Properties predicted by machine learning (not calculations).

Within ML-DFT (r2SCAN), TiSbTe4 (P1, No. 1) is found to have a resistivity at 300 K of 109 μΩ cm.

Ni5Bi4Pd2Pt9 (P21/c, No. 14) was studied in ML-DFT (PBEsol), where its resistivity at 300 K equals 37.5 μΩ cm.

BaCoSi (P4/nmm, No. 129) was studied in ML-DFT (r2SCAN), where its resistivity at 300 K equals 29.5 μΩ cm.

Within ML-DFT (PBEsol), HfSiSn3Se5 (Pc, No. 7) is found to have a resistivity at 300 K of 67 μΩ cm.

NiIrSb2 (P-3m1) was studied in ML-DFT (r2SCAN), where its resistivity at 300 K equals 13.2 μΩ cm.

Within ML-DFT (PBEsol), Sc5HfTi2N8 (C2/m, No. 12) is found to have a resistivity at 300 K of 15.3 μΩ cm.

Mg2In3Sn4Pt11 (P3, No. 143) was studied in ML-DFT (PBEsol), where its resistivity at 300 K equals 20.7 μΩ cm.

ZrBiS (P4/nmm, No. 129) was studied in ML-PBEsol+SOC, where its resistivity at 300 K equals 37.4 μΩ cm.

CaSiSb2Pt6 (Cm, No. 8) was studied in ML-DFT (r2SCAN), where its resistivity at 300 K equals 40.1 μΩ cm.

Ca2Y3B2N7 (P42/mmc, No. 131) was studied in ML-DFT (r2SCAN), where its resistivity at 300 K equals 70 μΩ cm.

Within ML-DFT (r2SCAN), Zr2TiAsN2 (P-3m1, No. 164) is found to have a resistivity at 300 K of 49 μΩ cm.

Within ML-DFT (PBEsol), PrNi2B2C (I4/mmm) is found to have a resistivity at 300 K of 19.3 μΩ cm.